Every entry in this file is a machine-learned estimate of what the listed functional would return, not a calculated or measured result. Some random noise has been added.

The surrogate DFT (r2SCAN) functional places the dopant segregation energy for substitutional Ge at the TaRu/Si(111) interface (remark: an idealized interface) at about 0.28 eV.
In this work, the segregation energy (best interface site versus semiconductor bulk, negative values favour pile-up) for Al occupying one Ge site at the junction of La (fcc) and Ge(111) (remark: an idealized interface) at the surrogate DFT (r2SCAN) level is about -1.5 eV.
The surrogate DFT (r2SCAN) prediction for the interfacial segregation energy of an interstitial S atom in the interfacial region of Gd3Si5/Ge(111) (remark: an idealized interface) is -4.9 eV.
The surrogate DFT (r2SCAN) prediction for the interfacial dopant segregation energy of an extra Zn atom between lattice sites at the interface of IrGe on Si(111) (remark: an idealized interface) is -2.61 eV.
Method: surrogate DFT (r2SCAN); property: dopant segregation energy; structure: an interstitial W atom at the junction of Cu3Se2 and Si(001) (remark: an idealized interface); value: -0.91 eV.
With exchange and correlation described by surrogate DFT (r2SCAN), the interface segregation energy (lowest-energy interface site minus semiconductor bulk site) for the Cu interstitial at the plane of contact between HfN0.52O1.22 and SiGe(001) (remark: an idealized interface; a learned potential made the glass) is about -0.9 eV.
Applied to the Hf0.5Zr0.5O1.45N0.36/Si(001) interface with Sb on a host lattice site (remark: an idealized interface; a learned potential made the glass), surrogate DFT (r2SCAN) gives the dopant segregation energy (best interface site relative to the semiconductor interior, negative if the interface is preferred) as -0.2 eV.
The table lists the surrogate DFT (r2SCAN) segregation energy (final minus initial energy as the dopant leaves the semiconductor interior for the best interface site) for a substitutional B atom at the interface that SiGe(001) forms with Sr (fcc) (remark: an idealized interface) as -0.1 eV.
Next is one B atom in place of a host Ge atom at the boundary between Ge(110) and a film of VSi2 (remark: an idealized interface), where surrogate DFT (r2SCAN) puts the interfacial segregation energy at 0.0 eV.
We report the surrogate DFT (r2SCAN) dopant segregation energy for the Mo (bcc)/Si(110) heterointerface hosting an extra Pd atom between lattice sites (remark: an idealized interface) as -2.65 eV.
In this work, the minimum segregation energy (interface minus semiconductor interior, at the most favourable site) for La5Si3 on Si(001) with one Na atom in an interstitial position at the interface (remark: an idealized interface) at the surrogate DFT (r2SCAN) level is about -1.02 eV.
Surrogate DFT (r2SCAN) predicts the minimum segregation energy (interface minus semiconductor interior, at the most favourable site) for a substitutional Ge atom at the plane of contact between Mo and Si(110) (remark: an idealized interface) to be -0.1 eV.
Based on surrogate DFT (r2SCAN), the bulk-to-interface segregation energy for W on Si(110) with the Cu interstitial at the interface (remark: an idealized interface) is estimated at -1.0 eV.
For the Ni3Ge/Si(001) interface with the Ge-on-Si substitution (remark: an idealized interface), we find the surrogate DFT (r2SCAN) solute segregation energy (energy with the dopant at its preferred interface site less that with it in the semiconductor) to be -0.2 eV.
For the C_Si substitutional defect sitting between the Cu film and the Si(111) surface (remark: an idealized interface), the surrogate DFT (r2SCAN) segregation energy (negative when the best interface site is more stable than a site inside the semiconductor) is -0.2 eV.
Based on surrogate DFT (r2SCAN), the bulk-to-interface transfer energy (dopant energy at the best interface site minus that in the semiconductor) for the TaB2 (AlB2 type)/SiGe(110) heterointerface hosting Zn substituting for Si (remark: an idealized interface) is estimated at -1.17 eV.
What does surrogate DFT (r2SCAN) give for the segregation energy (energy change on moving the dopant from inside the semiconductor to its most stable interface site) of the Ti3Cu4 (relaxed from COD 1525233)/Si(110) heterointerface hosting interstitial Zr (remark: an idealized interface)? -2.89 eV.
